A machine-learned model estimated all of the following values to approximate the stated functional; they are not calculations or measurements. Some random noise has been added.

Density functional theory with ML-r2SCAN puts the energy of segregation (dopant at the optimal interface site minus dopant in the semiconductor) for the Al interstitial at the interface that Si(110) forms with Au2Ga (relaxed from COD 1510410) (remark: an idealized interface) at -2.89 eV.
The interfacial segregation energy for one N atom in an interstitial position located at the Ge(111)/Bi boundary (remark: an idealized interface), according to ML-r2SCAN, is -0.70 eV.
The ML-r2SCAN value of the dopant segregation energy for a single Cu interstitial sitting between the amorphous Zr0.7La0.3O1.85 film and the Si(001) surface (remark: an idealized interface; a learned potential made the glass) is -0.4 eV.
In the ML-r2SCAN description of a substitutional Ga atom at the interface that Ge(001) forms with ErSi (CrB type) (remark: an idealized interface), the minimum segregation energy (interface minus semiconductor interior, at the most favourable site) is -0.54 eV.
With ML-r2SCAN, the solute segregation energy (energy with the dopant at its preferred interface site less that with it in the semiconductor) for the W_i defect at the buried interface of Bi-covered Si(001) (remark: an idealized interface) is -0.5 eV.
Within ML-r2SCAN, the segregation energy (energy change on moving the dopant from inside the semiconductor to its most stable interface site) for a substitutional Sb atom where Re meets SiGe(110) (remark: an idealized interface) comes to -0.66 eV.
The best-site segregation energy (interface minus semiconductor interior) for Zn on a host lattice site in the interfacial region of BaSi (relaxed from COD 2311051)/Si(001) (remark: an idealized interface), according to ML-r2SCAN, is about -2.18 eV.
The ML-r2SCAN prediction for the segregation energy per dopant atom of the O_i defect where ErSi (CrB type) meets Ge(001) (remark: an idealized interface) is about -2.9 eV.
Question: For one Bi atom in place of a host Ge atom at the junction of VSi2 and Ge(110) (remark: an idealized interface), what is the segregation energy (negative when the best interface site is more stable than a site inside the semiconductor) in ML-r2SCAN? Answer: about -1.6 eV.
For the segregation energy of substitutional In on the Ge site at the WGe2/Ge(111) interface (remark: an idealized interface), ML-r2SCAN yields -0.4 eV.
Method: ML-r2SCAN; property: segregation energy (energy change on moving the dopant from inside the semiconductor to its most stable interface site); structure: Co at an interstitial site at the plane of contact between K and Si(111) (remark: an idealized interface); value: -1.0 eV.
